formula, theory, remark, material density [g/cm3]
melt-quenched amorphous Al22In11Se67, ML-r2SCAN+rVV10, a learned potential made the glass, 4.35